# Neural-network predictions for possibly hypothetical materials

[ML-r²SCAN] triclinic Ca5Al2Si2As4Pd2Rh2 [P-1, #2]: reflectance at a wavelength of 650 nm = 42 %
[ML-r²SCAN] rhombohedral Bi2MgSnO6 [R3, #146]: largest thickness-shear coupling k² = 58 %
[ML-r²SCAN] CrIn8Ir10Rh [Pna21]: ε2 at 1 eV excluding the intraband (Drude) term = 43
[ML-r2SCAN+U] monoclinic KFeEu2O8 [C2/m, #12]: ε2 at 5 eV excluding the intraband (Drude) term = 1.4
[ML-r2SCAN with HSE06 band edges] cubic CdZn7Se8 [F-43m, #216], substitutional silicon impurity at the selenium site (remark: further charges may be stable): (-1/0) defect level below the bottom of the conduction band = 1.0 eV
[ML-r2SCAN+rVV10] Pa-3 magnesium ditelluride (100) deposited on Fm-3m lead selenide (111): interface dipole = 0.2 eV
[ML-r²SCAN] Y2Ru3Pd [R-3m]: −Re(ε)/Im(ε) at a wavelength of 633 nm = 0.4
[ML-r²SCAN] Hf5Ga4Si6 [Immm]: lowest volume plasmon energy Ep = 18 eV
[ML-r²SCAN] tetragonal Na3ZnH5 [I4/mcm, #140]: phonon band centre = 566 1/cm
[ML-r2SCAN + spin-orbit coupling] Tl6W2TeO18 [P-43m]: spin-splitting energy ΔE (VB) = 0.0 meV
[ML-r²SCAN] orthorhombic Ba6MoIr2Se8O4 [Pnma, #62]: predicted dE_g^dir/d ln V = 0.3 eV
[ML-r²SCAN] triclinic Fe2Cu10Pd25W3 [P-1, #2]: ε2 at 1.25 eV excluding the intraband (Drude) term = 51
[ML-r2SCAN+rVV10] ZnPuCl6 [C2/m]: splitting between the top valence band and the next same-spin band = 0.12 eV
[ML-r2SCAN+U] HgPtF6 [R-3]: elastic tensor component C44 = 21 GPa
[ML-r²SCAN] rhombohedral Rh4C3 [R-3m, #166]: net magnetization = 0.00 μB/atom
[ML-r2SCAN+rVV10 shifted to the HSE06 gap] Ca2ZnH6C21S12N3 [P-1]: E_onset (direct absorption, α = 10/μm) = 1.4 eV
[ML-r²SCAN] orthorhombic MgGa [Cmcm, #63]: ε2 at 1 eV excluding the intraband (Drude) term = 12
[ML-r2SCAN+rVV10] monoclinic Gd2WO6: modulus of elasticity in tension = 159 GPa
[ML-r2SCAN + spin-orbit coupling] rhombohedral Rb2TlPF6 [R3, #146]: spin-orbit-induced spin splitting in the conduction band = 39 meV
[ML-r2SCANh] monoclinic Sr16Ta7NbN24 [Pm, #6]: volume = 18 Å³ per atom
[ML-HSE06] hexagonal MgHfSe3 [P6_322, #182]: predicted minimum direct band gap = 1.9 eV
[ML-r²SCAN] tetragonal LiZn2InS4(102) surface [I-42m, #121], from the bulk band edges: electron affinity χ = 3.8 eV
[ML-r²SCAN] monoclinic CaY2HfSe6 [C2/m, #12]: electron effective mass along c = 0.8 m_0
[ML-r2SCAN+U] monoclinic La4Co3O10 [C2/m, #12]: bulk-to-shear modulus ratio = 2.2